Estimated by a model fitted to DFT

{"formula": "monoclinic HfO2", "case": "Cu_Hf–P_O pair", "xc": "ML-HSE", "remark": "shallow levels aren't counted", "(0/-2) transition level below the conduction band [eV]": 2.39}